Estimates, from a fitted model

# ML-estimated static permittivity; ML-estimated Debye temperature [K]; ML-estimated Youngs modulus [GPa]
NaCuO3: 8.6 346 56
MnClBr: 6.3 185 26.7
CsScGe2O6: 9.6 413 112
Fe0.98Ge0.02Sc2S4: 13.0 360 81
KSc5Ag8H2S13: 18.7 249 60
HoFe2O4: 19.9 430 145
BaO7S2: 7.6 259 32.9
KNa2AsO4: 7.3 370 54
Ti4Cu3Ho6NiO21: 22.0 442 196
Ti2MnCoO6: 21.6 541 185
LiCr0.02B0.98O2: 5.8 628 91
Na5FeS4: 9.3 294 36.8
CsB2SbO6: 7.4 367 90
SrSbO2N: 13.8 311 87
MgNd2O6Sn: 17.7 468 197
BaI1.6Br0.4: 9.2 147 27.6